Estimated by a model fitted to DFT

silicon, substitutional phosphorus on the silicon sublattice paired with a hydrogen atom at an interstitial site by surrogate HSE06 (remark: shallow levels aren't counted) => ε(+2/0) above the valence band maximum 0.08 eV
m-HfO2, N interstitial as a nearest neighbour of the N_i defect by surrogate HSE06 => binding energy evaluated at the conduction band's bottom -1.05 eV
wurtzite GaN, interstitial O atom as a nearest neighbour of the Si-on-Ga substitution by estimated HSE06 => energy gain upon Si_Ga(+1) + O_i(-2) → Si_Ga–O_i(-1) 0.96 eV
fluorite CaF2, Sn on Ca's site next to a vacancy of F by estimated HSE06 => binding energy (positive if they attract) (Fermi level at mid-gap) -0.48 eV
Ge-I, Be_i-O_i pair by ML-predicted HSE06 (remark: shallow levels aren't counted) => thermodynamic charge transition level (+2/0) from the valence band 0.34 eV
HfZrO4 in Pc, La substituting for Hf in the first coordination shell of the Ta_Zr substitutional defect, an ordered alloy by ML-HSE06 => stabilization energy of the pair in La_Hf(-1) + Ta_Zr(-3) → La_Hf–Ta_Zr(-4) -0.06 eV
rhombohedral YOF, Fe_i(+3) by ML-estimated r2SCAN => activation energy for migration 2.35 eV
ZrO2 in P21/c, +2 state of interstitial Co atoms, monoclinic by surrogate r2SCAN => diffusion barrier 3.17 eV
wurtzite AlN, germanium at an aluminum site next to a silicon atom occupying a nitrogen site by surrogate HSE06 => binding energy (positive if they attract) (Ge_Al(+1) + Si_N(+3) → Ge_Al–Si_N(+4)) -0.57 eV
alpha-quartz SiO2 in P3221, one Li atom in an interstitial position as a nearest neighbour of the P-on-Si substitution by ML-HSE06 (remark: shallow levels aren't counted) => transition level below conduction band (0/-2) 0.19 eV
rhombohedral LaAlO3, 1NN complex of substitutional Mn on the La site with the Mg_Al substitutional defect by ML-predicted HSE06 => complex binding energy, Mg_Al(-1) + Mn_La(+1) → Mg_Al–Mn_La(0) 0.52 eV
4H-SiC in P63mc, As on the C sublattice directly beside the Si-on-C substitution by ML-predicted HSE06 (remark: shallow levels aren't counted) => E(+2/+1) − E_VBM 0.18 eV